Neural-network predictions.

| formula | functional | remark | result |
|---|---|---|---|
| amorphous As74Y16Al10 oxide | ML-r2SCAN meta-GGA | a learned potential made the glass | per-atom formation energy -2.26 eV atom⁻¹ |
| monolayer PbI2 on PdBi2 | ML-r2SCAN+rVV10 with HSE06 band edges | this method failed a lab check | Schottky barrier Φ_n -0.31 eV |